Estimated by a model fitted to DFT

[ML-predicted r2SCAN+rVV10] Fm-3m Co2MnGe(111) on P-6m2 WC(10-11): work of separation = 5 J m-2
[ML-predicted r2SCAN+rVV10] film of hexagonal Zr(101̄1) on orthorhombic Sr₂Sn(001) (remark: this method failed a lab check: work of separation): work of separation = 1.59 J m-2